Calculated results with some random noise added

{"compound": "monoclinic HfO2", "system": "S_O substitution paired with S at an O site", "method": "approximate HSE06", "remark": "a level of S_O–S_O may be missing", "binding energy (positive if they attract) (S_O(0) + S_O(+2) → S_O–S_O(+2)) [eV]": 1.54}
{"compound": "Si3N4", "space_group": "P63/m", "system": "interstitial P atom [+1], β-phase", "method": "approximate HSE06", "hopping barrier for long-range diffusion (along [0 0 1]) [eV]": 0.29}
{"compound": "MoS2", "space_group": "P63/mmc", "system": "N_S bound to a nearest-neighbour S vacancy in the +1 charge state, bulk 2H", "method": "approximate r2SCAN", "remark": "In r2SCAN, at the highest saddle, a mostly empty level lies below the host's valence edge, so the defect may not quite hold this charge there", "migration barrier (within the (0 0 1) plane) [eV]": 3.48}
{"compound": "bixbyite In2O3", "space_group": "Ia-3", "system": "C_O-W_In pair", "method": "approximate HSE06", "remark": "C_O–W_In(+5) has rearranged away from the named sites; the host may rearrange around C_O–W_In(+5); C_O–W_In(+5) may not be converged; a level of C_O–W_In may be missing", "binding energy (positive if they attract) (C_O(+2) + W_In(+3) → C_O–W_In(+5)) [eV]": -1.44}